Estimates for ideal, clean interfaces

Calculations on Fddd TiSi2(010) on I41md TaAs(103) with surrogate r2SCAN+rVV10 yield a work of interfacial separation of 2.1 J/m².
Calculations on CuAu (101)/yttrium orthoaluminate (010) with surrogate r2SCAN+rVV10 (remark: this method failed a lab check: a work of adhesion's change between two substrates) yield a work of separation (WoS) of 1.6 J/m².
With surrogate r2SCAN+rVV10, we obtain for the vanadium phosphide (10$\bar{1}$0)/scandium vanadate (110) interface (remark: this method failed a lab check: work of separation) a work of interfacial separation of 1 J/m².
Calculations on P63/mmc Hf(10-11) on Fm-3m HgF2(100) with surrogate r2SCAN+rVV10 (remark: this method failed a lab check: work of separation) yield a work of interfacial separation of 5.8 J/m².
With surrogate r2SCAN+rVV10, we obtain for the Nb$_3$S$_4$ (10$\bar{1}$0)/hafnium carbide (100) interface a work of interfacial separation of 1.8 J/m².
Calculations on the terbium nitride (100)/Sr$_2$SnS$_4$ (100) interface with surrogate r2SCAN+rVV10 yield a work of interfacial separation of 0.7 J/m².
Calculations on the YGe$_3$ (001)/diniobium carbide (011) interface with surrogate r2SCAN+rVV10 yield a work of interfacial separation of 2.7 J/m².
With surrogate r2SCAN+rVV10, we obtain for the LiPb (11$\bar{2}$0)/strontium cyanamide (01$\bar{1}$2) interface (remark: this method failed a lab check: work of separation) a work of interfacial separation of 0.5 J/m².
Calculations on the cubic cadmium selenide (110)/krypton difluoride (101) interface with surrogate r2SCAN+rVV10 yield a work of interfacial separation of 0.3 J/m².
Calculations on the potassium sulfide (110)/CaGeN$_2$ (110) interface with surrogate r2SCAN+rVV10 yield a work of interfacial separation of 0.6 J/m².
Calculations on the InGaO$_3$ (0001)/yttrium phosphate (110) interface with surrogate r2SCAN+rVV10 yield a work of interfacial separation of 1 J/m².
Calculations on the ScRh$_3$ (111)/tetragonal molybdenum dioxide (101) interface with surrogate r2SCAN+rVV10 yield a work of interfacial separation of 3.1 J/m².